Approximate values: calculated results with some random noise added.

Note that the approximate HSE06 transition level above valence band (0/-1) for a P–C defect pair (P(Ge)–C(Ge)) in Ge is 0.41 eV.
Density functional theory with approximate HSE06 puts the binding energy (positive if they attract) (Fermi level at the valence band's top) for a vacancy–Cu defect pair (V(As)–Cu(Ga)) in GaAs (remark: v_As can rearrange into a lower defect) at 1.37 eV.
Turning to a F–Al defect pair (F(i)–Al(Ga)) in InGaZnO4 (No. 10, modeled as an ordered alloy) (remark: Al_Ga–F_i(+1) can rearrange into a lower defect; Al_Ga–F_i can rearrange into a lower defect), the approximate r²SCAN transition level above valence band (+1/0) amounts to 0.0 eV.
The table lists the approximate r2SCAN (VASP, on a learned potential's structure, coarse mesh) segregation energy per defect for the S-doped Cu Σ17(530) grain boundary (tight substitutional site) as about -0.94 eV.
For a H–Ti defect pair (H(i)–Ti(Mo)) in 2H-MoS2, we find the approximate HSE06 binding energy (positive if they attract) (between neutral defects) to be about 1.1 eV.
The electron barrier from the first layer into the second that approximate HSE06+SOC assigns to the In0.375Al0.625P/GaAs heterojunction, pseudomorphic on GaAs(001) is about 0.01 eV.
For the segregation energy (from the interior of In0.5Al0.5As) of O_As or O_P at the In0.5Al0.5As/InP(001) interface (areal density 1.43 × 10¹⁴ cm⁻²), approximate HSE06 yields about 0.5 eV.
The approximate r²SCAN functional places the partition energy (inside Al0.25Ga0.75N less inside GaN) for carbon occupying the nitrogen site at the boundary between the Al0.25Ga0.75N layer and the underlying GaN(0001) (areal density 2.85 × 10¹⁴ cm⁻²) at about 0.4 eV.
For the O vacancy in α-Al2O3 (No. 167), approximate PBE0 gives the transition level above valence band (+2/+1) as 3.83 eV.
